Estimates, from a fitted model

# ML-estimated incompressibility [GPa]; ML-estimated characteristic Debye temperature [K]
Li2YO3: 96, 556
Al₂CdH₈: 13.4, 312
Nb0.83Sb0.17: 171, 324
MoI₃O: 16.0, 128
Tb2Zr2O7 (Fd-3m): 169, 520
Sr₇Ni₃: 20.2, 163
Al0.43Fe0.57O2H: 154, 704
TiGe: 135, 473
Se₀.₃₃Te₀.₆₇: 20.1, 155
As₅Si₃: 43.2, 289
In2Mo3Co: 181, 326
ScTiO3 (Pm-3m): 177, 592
Ba3P: 12.5, 105
NaHf₂MnF₁₁: 62, 317
Na2Ge0.5Os0.5O4: 55, 370
ScGa12: 67, 280